Estimated by a model fitted to DFT

Calculations on a complex of the Nb-on-Al substitution and Li occupying one Al site at nearest-neighbour separation in α-Al2O3 with ML-estimated HSE06 yield a binding energy (positive if they attract) (Li_Al(-2) + Nb_Al(+1) → Li_Al–Nb_Al(-1)) of 1.2 eV. With surrogate HSE06, we obtain for P on O's site next to Sr on Hf's site in monoclinic HfO2 (remark: shallow levels aren't counted) a location of ε(+5/+3) above the valence band edge of 1.34 eV. With ML-estimated HSE06, we obtain for a Cu_i interstitial paired with interstitial nitrogen in hexagonal La2O3 a binding energy (positive if they attract) (Cu_i(+2) + N_i(+3) → Cu_i–N_i(+5)) of -0.45 eV. With ML-HSE06, we obtain for an extra Be atom between lattice sites as a nearest neighbour of H at an interstitial site in alpha-quartz SiO2 [P3221] (remark: shallow levels aren't counted) a +3/+1 level below the conduction band minimum of 5.62 eV. Calculations on a complex of a C_i interstitial and a Li atom at an interstitial site in wurtzite GaN with ML-HSE06 (remark: shallow levels aren't counted) yield a E(+3/+2) − E_VBM of 0.63 eV. With surrogate HSE06, we obtain for In on Zr's site next to interstitial H in baddeleyite (ZrO2) a binding energy of the pair in charge state 0 of 0.46 eV. With surrogate HSE06, we obtain for Cu on the Hf site paired with Si replacing a Zr atom in HfZrO4 [Pc] (an ordered alloy) (remark: shallow levels aren't counted) a (+2/+1) level measured from the valence band maximum of 0.46 eV. Calculations on Ba on W's site next to Ga on W's site in 2H-WSe2 with estimated HSE06 yield a binding energy (positive if they attract) (Ba_W(-1) + Ga_W(-2) → Ba_W–Ga_W(-3)) of 0.54 eV. Calculations on Y replacing a C atom next to an extra, interstitial H atom in diamond (C) with ML-predicted HSE06 (remark: shallow levels aren't counted) yield a transition level below conduction band (+2/+1) of 4.84 eV. Calculations on Sn hopping via vacancies in SiC [P63mc] (4H, on C's site, paired with a vacancy of C, charge 0) with ML-estimated r2SCAN yield a migration barrier of 5.95 eV. Calculations on lanthanum in place of one germanium atom paired with a S_O substitution in α-quartz GeO2 [P3121] with ML-estimated HSE06 yield a complex binding energy with E_F at mid-gap of 0.57 eV. Calculations on a nearest-neighbor pair of interstitial O and Mg replacing an Al atom in w-AlN with surrogate HSE06 (remark: shallow levels aren't counted) yield a charge transition level (0/-1) below the conduction band minimum of 4.34 eV. With ML-predicted HSE06, we obtain for the B-on-In substitution as a nearest neighbour of the Ga_In substitutional defect in zinc-blende InP a binding energy (positive if they attract) (between neutral defects) of -0.08 eV. Calculations on the +4 state of interstitial Ti atoms in rhombohedral YOF with estimated r2SCAN yield a migration barrier of 1.96 eV. With estimated HSE06, we obtain for Ba at a site normally held by Si in the first coordination shell of P occupying one Si site in beta-Si3N4 [P63/m] a binding energy associated with Ba_Si(+1) + P_Si(+1) → Ba_Si–P_Si(+2) of 0.49 eV. Calculations on an extra, interstitial Mn atom next to an O atom at an interstitial site in diamond cubic Si [Fd-3m] with estimated HSE06 (remark: shallow levels aren't counted) yield a (+2/+1) level measured from the valence band maximum of 0.2 eV. Calculations on Si on In's site next to a vacancy of Ga in InGaZnO4 [P2/m] (an ordered alloy) with ML-HSE06 yield a binding energy of the complex formed via Si_In(+1) + v_Ga(0) + h⁺ → Si_In–v_Ga(+2) of 0.68 eV. Calculations on Si on B's site next to Ti on B's site in BN [F-43m] with ML-estimated HSE06 yield an energy gain upon Si_B(+1) + Ti_B(-1) → Si_B–Ti_B(0) of 1.23 eV. With ML-predicted HSE06, we obtain for La in place of one W atom next to a C interstitial in 2H-WS2 (remark: shallow levels aren't counted) a -1/-2 thermodynamic level (from VBM) of 1.32 eV. Calculations on a complex of the Li interstitial and Ta on the Ga sublattice at nearest-neighbour separation in zinc-blende GaAs with ML-predicted HSE06 yield a complex binding energy for total charge +2 of -0.22 eV. Calculations on one Si atom in place of a host Zn atom as a nearest neighbour of Fe on the Zn sublattice in wurtzite ZnO with ML-HSE06 yield an association energy for Fe_Zn(0) + Si_Zn(+2) → Fe_Zn–Si_Zn(+2) of 0.07 eV. Calculations on interstitial Cu paired with Cl at a site normally held by P at nearest-neighbour distance in zinc-blende GaP [F-43m] with ML-HSE06 (remark: shallow levels aren't counted) yield a position of the +3/+1 level above the VBM of 0.86 eV. Calculations on a nearest-neighbor pair of substitutional N on the S sublattice and a Mg atom occupying a Mo site in bulk 2H-MoS2 with surrogate HSE06 (remark: shallow levels aren't counted) yield a (-2/-3) level measured from the valence band maximum of 1.19 eV. With ML-HSE06, we obtain for tantalum substituting for scandium next to a scandium vacancy in bixbyite Sc2O3 (remark: shallow levels aren't counted) a position of the +3/+2 level above the VBM of 0.32 eV. With ML-predicted HSE06, we obtain for a single C atom replacing O in the first coordination shell of the Y vacancy in cubic Y2O3 (remark: shallow levels aren't counted) a transition level for +3/+1 relative to the VBM of 2.44 eV. Calculations on B on Ga's site next to Cd on Ga's site in β-Ga2O3 [C2/m] with ML-predicted HSE06 yield a binding energy for all-neutral constituents of 0.59 eV.